About these data: all values are estimated by a machine-learned model of the named method and are neither calculated nor measured. Some random noise has been added.

With the surrogate HSE06 functional, the defect-pair binding energy (all species neutral, positive for attraction) for the Sb_S substitutional defect directly beside one Cr atom adsorbed on the sheet in monolayer WS2 works out to 1.4 eV.
Property: pair binding energy (energy of the isolated neutral defects minus that of the neutral pair); system: interstitial Hf paired with a single Nb atom replacing Al at nearest-neighbour distance in Al2O3 (R-3c); surrogate HSE06 value: about 2.8 eV.
Entry for a single Nb interstitial in the first coordination shell of F substituting for O in fluorite CeO2: surrogate HSE06 pair binding strength (energy by which the neutral pair lies below its separate neutral constituents) = about 0.5 eV.
In surrogate HSE06, the pairing energy (isolated neutral defects minus neutral pair, positive if bound) associated with the nearest-neighbour configuration of the Ti adatom and an adsorbed Ti atom in monolayer MoTe2 is 2.8 eV.
For reference, the surrogate HSE06 pair binding strength (energy by which the neutral pair lies below its separate neutral constituents) for zinc-blende CdTe containing the C-on-Te substitution and the B_i defect as nearest neighbours is 4.46 eV.
Evaluating the pair binding strength (energy by which the neutral pair lies below its separate neutral constituents) for 4H-SiC with the W interstitial sitting right next to Bi on the Si sublattice with surrogate HSE06 gives -0.09 eV.
Checked the surrogate HSE06 association energy (energy released on pairing, with all species neutral) for zinc-blende GaSb containing an extra Mn atom between lattice sites and the Pt interstitial as nearest neighbours and got about 1.3 eV.
For bulk 2H-WSe2 containing C at a site normally held by Se and a single Ga atom replacing W as nearest neighbours, the neutral-pair binding energy (positive when the pair is more stable than its separate neutral parts) at the surrogate HSE06 level of theory is about 1.23 eV.
Note on Pt at a site normally held by W immediately neighbouring Al on the W sublattice in WSe2 (P63/mmc): binding energy (separated minus paired, all defects neutral) with surrogate HSE06 is 0.9 eV.
Next is Cu at an interstitial site immediately neighbouring an extra Li atom between lattice sites in hexagonal La2O3 (remark: all defects neutral), where surrogate HSE06 puts the defect-pair binding energy at about 1.3 eV.
The short answer is that the surrogate HSE06 defect binding energy (pair and separate parts all uncharged, positive means bound) for one F atom adsorbed on the sheet adjacent to a single Mn adatom in monolayer MoSe2 is 3.10 eV.
Evaluating the neutral-pair binding energy for the F-on-Se substitution adjacent to Y occupying one Zn site in zinc-blende ZnSe with surrogate HSE06 gives 1.0 eV.
Within the surrogate HSE06 approximation, the pair stabilization energy (energy saved by combining two neutral defects into a neutral complex) for Se substituting for O paired with Bi substituting for Sr at nearest-neighbour distance in SrTiO3 takes the value about 0.5 eV.
With surrogate HSE06, the defect binding energy (pair and separate parts all uncharged, positive means bound) for β-Si3N4 with substitutional C on the N site sitting right next to Br at a site normally held by N is about 5.1 eV.
